1. K5Br4Cl (R-3m, No. 166): ML-r2SCAN+rVV10 predicted minimum direct energy gap 5.1 eV
2. Gd4PtO8 (Cmmm, No. 65): ML-r2SCAN+U+rVV10 predicted minimum direct energy gap 2.0 eV
3. LiSrPO3 (P21/c): ML-HSE06 predicted minimum direct energy gap 5.2 eV
4. CsAcHgSe3 (Cmcm, No. 63): ML-r2SCAN+rVV10 predicted minimum direct energy gap 1.7 eV
5. KTlMgSnO4 (I-4, No. 82): ML-HSE06 predicted minimum direct energy gap 3.8 eV
6. K2ZnI2Br2 (C2/c, No. 15): ML-HSE06 predicted minimum direct energy gap 4.5 eV
7. Zr5Sn5O14 (P1, No. 1): ML-HSE06 predicted minimum direct energy gap 1.9 eV
8. Na2LaAg(BSe3)2 (P21/c, No. 14): ML-HSE06 predicted minimum direct energy gap 2.7 eV